Estimates for ideal, clean interfaces

Q: What does estimated r2SCAN+rVV10 give for a R$\bar{3}$m RbTbS$_{2}$(0001)/C2/c LaNbO$_{4}$(22$\bar{1}$) stack?
A: The work of interfacial separation is 0.26 J m-2.

Q: What does estimated r2SCAN+rVV10 give for a Cmcm TiSi$_{2}$(021)/P2/c YTaO$_{4}$(010) stack (remark: this method failed a lab check: work of separation)?
A: The work of interfacial separation is 0.58 J m-2.

Q: What does estimated r2SCAN+rVV10 give for a P$\bar{3}$1m BaSb$_{2}$O$_{6}$(10$\bar{1}$2)/I4$_{1}$/a CaMoO$_{4}$(001) stack?
A: The work of interfacial separation is 1.03 J m-2.

Q: What does estimated r2SCAN+rVV10 give for a Fm$\bar{3}$m Th(100)/Fm$\bar{3}$m TbAs(100) stack?
A: The work of interfacial separation is 2.1 J m-2.